However they are worded, all statements below give machine-learned estimates of the named method's results, not calculations or measurements. Some random noise has been added.

In surrogate r2SCAN+rVV10, the film-substrate work of separation (including relaxation, with the impurity remaining on the surface where it is more stable) associated with the Rh(111)-on-TiO2(110) (rutile structure) interface carrying S at a coverage of 0.50 ML (remark: this method failed a lab check: a work of adhesion's change between two substrates) is about 0.33 J/m2.
For the Sc_i defect adjacent to a single Ga atom replacing Ge in SiGe, the surrogate HSE06 pair binding strength (energy by which the neutral pair lies below its separate neutral constituents) is 1.8 eV.
This section concerns Zr on Si(111) with interstitial Cr at the interface (remark: an idealized interface), whose interfacial segregation energy (energy at the preferred interface site, taking the semiconductor interior as zero) in surrogate r2SCAN is -2.60 eV.
The surrogate HSE06 result for the pair dissociation energy (energy needed to split the neutral pair into isolated neutral defects) of Zn on a host lattice site next to an interstitial Li atom in germanium is 1.4 eV.
As for Se at a site normally held by Si at the junction of CaGe and SiGe(001) (remark: an idealized interface), the interface segregation energy (referenced to the dopant inside the semiconductor, negative if the best interface site attracts it) with surrogate r2SCAN comes out at about -1.5 eV.
The work of separation (relaxed separated slabs minus the joined interface, per unit area, with the impurity on its preferred side) obtained with surrogate r2SCAN for Al-ended 211 MAX-type Ti2AlC(0001) covered first with 2.8 S atoms per square nanometre and then with Pb(111) (remark: not checked against measurements) is about 0.4 J/m².
When the 1NN complex of a single O interstitial with the Mo interstitial in Ge is treated with surrogate HSE06, the neutral-pair binding energy (positive when the pair is more stable than its separate neutral parts) is 0.55 eV.
The value we adopt for the surrogate HSE06 pair binding energy (neutral charge states, negative if unbound) of interstitial vanadium and W at a site normally held by Hf on neighbouring sites in polar orthorhombic HfO2 is 5.3 eV.
Within the surrogate HSE06 approximation, the defect-defect binding energy for substitutional Ti on the Ge site with the Br_Ge substitutional defect as its nearest neighbour in germanium (remark: all defects neutral) takes the value 2.33 eV.
With exchange and correlation described by surrogate r2SCAN, the segregation energy (negative when the best interface site is more stable than a site inside the semiconductor) for a single Ti interstitial at the interface of Si(001) with an overlayer of Pt3Pb (relaxed from COD 1523554) (remark: an idealized interface) is -1.9 eV.
With the surrogate r2SCAN+rVV10 functional, the relaxed work of adhesion for the Cu(111)-on-In2O3(0001) (corundum structure) interface carrying 7.6 H atoms per square nanometre (remark: this method failed a lab check: a work of adhesion's change between two substrates) works out to about 0.8 J/m2.
At the surrogate r2SCAN level, the dopant segregation energy (positive if the dopant prefers the semiconductor interior to every interface site) for the Mn interstitial at the interface that Ge(110) forms with Ni2Ge (remark: an idealized interface) is -3.4 eV.
Density functional theory with surrogate r2SCAN puts the dopant segregation energy (best interface site relative to the semiconductor interior, negative if the interface is preferred) for Sb on a host lattice site at the boundary between SiGe(001) and a film of Nb5Si3 (relaxed from COD 1528784) (remark: an idealized interface) at -0.7 eV.
At the surrogate r2SCAN level, the relaxed film-substrate work of separation for the Ba(110)/Sc2O3(110) (bixbyite structure) stack with Zr at an areal density of 9.5 nm^-2 between the layers (remark: not checked against measurements) is 1.2 J/m².
